GdCrO4 [I4122] | ML-r²SCAN+U and HSE06 | electronic contribution to the polarizability: 10.1 Å³ per formula unit